Learned estimates of DFT results for possibly hypothetical materials

[ML-r2SCAN meta-GGA] K2PbGa2O6 (Cmcm), temperature: 300: r2SCAN-BTE orientationally averaged lattice thermal conductivity at room temperature in the isotopically pure limit = 3.2 W m⁻¹ K⁻¹
[ML-r2SCAN+rVV10] LiErSe2 (R-3m), temperature: 300: r2SCAN-BTE orientationally averaged lattice thermal conductivity at room temperature in the isotopically pure limit = 2.7 W m⁻¹ K⁻¹
[ML-r2SCAN meta-GGA] LiSr2HO3 (Immm): r2SCAN-BTE orientationally averaged lattice thermal conductivity at room temperature in the isotopically pure limit = 4 W m⁻¹ K⁻¹
[ML-r2SCAN+rVV10] Hg3Cd3Zn2Te8 (R3m), temperature: 300: r2SCAN-BTE orientationally averaged lattice thermal conductivity at room temperature in the isotopically pure limit = 0.9 W m⁻¹ K⁻¹